Properties predicted by machine learning for known or invented materials:

## LaZn4 on β-Ga2O3(-201)
ML-r2SCAN with HSE06 band edges results
remark: this method failed a lab check
electron barrier: -0.18 eV

## C₁₀H₈O₂ [P2₁, No. 4]
ML-r2SCAN+rVV10 results
estimated band gap: 2.94 eV